Machine-learning estimates, not calculations

compound & theory & remark & result \\
\hline
YB-terminated YB$_{2}$(11$\bar{2}$1) with a Sn(100) overlayer & ML-predicted r²SCAN+rVV10 & this method has passed no lab check, and failed one on pairs that react & work of interfacial separation per unit area 1.66 J m-2 \\
Fm$\bar{3}$m CoSi$_{2}$(110) on top of I4$_{1}$/a SrZnF$_{4}$(001) & ML-predicted r²SCAN+rVV10 & this method failed a lab check: work of separation & interface separation energy 0.53 J m-2 \\
Fm$\bar{3}$m NaCl(100) on top of I$\bar{4}$2m Cu$_{2}$CdGeTe$_{4}$(001) & ML-predicted r²SCAN+rVV10 & - & interface separation energy 0.25 J m-2 \\
Fm$\bar{3}$m VH$_{2}$(111) on top of F$\bar{4}$3m CuI(111)A & ML-predicted r²SCAN+rVV10 & this method failed a lab check: work of separation & interface separation energy 0.45 J m-2 \\
Im$\bar{3}$m Li(110) on top of I4/mcm CuAl$_{2}$(211) & ML-predicted r²SCAN+rVV10 & - & interface separation energy 1.87 J m-2 \\
I-42d CdSnP2(110) on Pm-3m Ca3BiN(110) & ML-predicted r²SCAN+rVV10 & - & interface separation energy 1.16 J m-2 \\
Fm-3m Cu(110) on Imm2 Cu2SnTe3(101) & ML-predicted r²SCAN+rVV10 & - & interface separation energy 1.89 J m-2 \\
Ce(001) on Ta2O5(111) (B-type pentoxide structure) & ML-predicted r²SCAN+rVV10 & this method failed a lab check: a work of adhesion's change between two substrates & work of interfacial separation per unit area 2.17 J m-2 \\
P6$_{3}$/mmc Lu(10$\bar{1}$0) on top of I$\bar{4}$2d CuAlSe$_{2}$(103) & ML-predicted r²SCAN+rVV10 & this method failed a lab check: work of separation & interface separation energy 2.38 J m-2 \\
polar orthorhombic hafnia-structured HfO$_{2}$(100) with a Ga(010) overlayer & ML-predicted r²SCAN+rVV10 & this method failed a lab check: a work of adhesion's change between two substrates & work of interfacial separation per unit area 0.92 J m-2 \\
I4/mmm Pt2Si(112) on Fm-3m LaS(100) & ML-predicted r²SCAN+rVV10 & - & interface separation energy 2.2 J m-2 \\
P6$_{3}$/mmc NiSb(10$\bar{1}$1) on top of Fm$\bar{3}$m Co$_{2}$FeSi(111) & ML-predicted r²SCAN+rVV10 & - & interface separation energy 3.32 J m-2 \\
Fd$\bar{3}$m ZnRh$_{2}$O$_{4}$(110) on top of R$\bar{3}$m RbHoSe$_{2}$(10$\bar{1}$4) & ML-predicted r²SCAN+rVV10 & - & interface separation energy 1.44 J m-2 \\
I4/mcm Cr5B3(112) on Pnma BiCuS2(001) & ML-predicted r²SCAN+rVV10 & this method failed a lab check: work of separation & interface separation energy 3.15 J m-2 \\
Fm-3m Au(110) on Fm-3m SrF2(111) & ML-predicted r²SCAN+rVV10 & this method failed a lab check: work of separation & interface separation energy 0.49 J m-2 \\
Pm-3m LaMg(100) on P4/nmm ZrSiSe(001) & ML-predicted r²SCAN+rVV10 & - & interface separation energy 1.6 J m-2 \\